Approximate values: calculated results with some random noise added.

For reference, the approximate r2SCAN+rVV10 with HSE06 band edges electron barrier from HfO2 into Bi2Te2S for the rhombohedral Bi2Te2S(0001)/ferroelectric orthorhombic HfO2(100) interface is -2.41 eV.
Method: approximate r2SCAN; property: activation barrier for 3D migration (upper bound); structure: interstitial gallium diffusion in rhombohedral lithium tantalate (charge state +3); value: 2.65 eV.
For the migration energy for two-dimensional diffusion in the (0 0 1) plane for diffusion of sulfur-site selenium via sulfur vacancies in bulk 2H-tungsten disulfide (charge state 0) (remark: At the highest saddle the closed shell isn't the lowest electronic state; If the spin changes on the way, to 2 unpaired electrons, the barrier in r2SCAN could be as low as 3.18 eV; If the spin changes on the way, to 2 unpaired electrons, the barrier in HSE06 could be as low as 3.23 eV), the approximate HSE06 value is 3.32 eV.
Property: unrelaxed work of separation; system: the largely disordered IrTl/a-HfO2 interface, with 4.5 O/nm² at the interface (remark: a learned potential made the glass); approximate r2SCAN value: 1.9 J/m².
Based on approximate HSE06, the interface segregation energy E_seg with respect to bulk Ge for Sb in place of Ge at the interface of GaAs on Ge(110) (1.46×10¹⁴ per cm²) is estimated at 0.0 eV.
At the approximate r2SCAN level, the interfacial segregation energy relative to bulk In0.5Ga0.5As for Mn incorporated on Ga or In sites at the In0.5Ga0.5As/InP(001) heterojunction interface (1.43×10¹⁴/cm²) is about 0.0 eV.
Approximate r2SCAN+rVV10 with HSE06 band edges electron barrier from PtSe2 into AlOCl for an AlOCl/PtSe2 van der Waals heterostructure: about 2.9 eV.
The unrelaxed work of separation W_sep that approximate r2SCAN+rVV10 assigns to Pd(110)/1L ZrS3 (remark: the sheet didn't stay whole) is about 1.89 J/m².
The approximate r2SCAN data give the solute energy difference (germanium interior minus silicon interior) for substitutional Pb on Ge or Si sites at the Ge/Si(111) interface (1.95×10¹⁴/cm²) as 0.0 eV.
What does approximate HSE06 give for the association energy for neutral pair from neutral constituents (energy released on pairing) of the (Li_Al–S_N) defect complex in wurtzite aluminum nitride? about 6.34 eV.
The p-type barrier height that approximate r2SCAN+rVV10 with HSE06 band edges assigns to a film of cubic ScAs(100) on tetragonal RbAlF4(001) (remark: this method failed a lab check: a barrier's change between two metals on one substrate) is about 3.1 eV.
The interface segregation energy E_seg with respect to bulk Si that approximate r2SCAN assigns to the Si0.75Ge0.25/Si(110) heterojunction with Te on an interfacial Ge or Si site (1.19×10¹⁴/cm²) (remark: the alloy is an ordered stand-in) is about -0.04 eV.
In this work, the hole barrier from Si into Si0.75Ge0.25 for the interface of Si on Si0.75Ge0.25(001) (remark: the alloy is an ordered stand-in) at the approximate HSE06 level is about -0.2 eV.
Applied to the In0.25Ga0.75N/GaN(0001) heterojunction with an interfacial Se_N defect (0.95×10¹⁴/cm²), approximate r2SCAN gives the interfacial segregation energy relative to bulk In0.25Ga0.75N as about -0.19 eV.
Using approximate HSE06, we find that the solute energy difference (germanium interior minus silicon interior) for S in place of Ge or Si at the interface of Ge on Si(001) (1.69×10¹⁴ per cm²) is about 0.05 eV.
